formula  symmetry  method  predicted E_g [eV]
Mg3LiCsS4  P4/nmm, tetragonal  ML-r2SCAN+rVV10  3.64